Learned estimates of DFT results for materials that may not exist

| Formula | Space group | System | Theory | Remark | Result |
|---|---|---|---|---|---|
| amorphous Si51Al30La19 oxynitride with 8% N | - | - | ML-r2SCAN meta-GGA | a learned potential made the glass | per-atom formation energy -2.98 eV atom⁻¹ |
| Zr | P6/mmm | dilute-limit Co incorporation | ML-r2SCAN meta-GGA | - | impurity solution energy relative to its pure element 0.89 eV |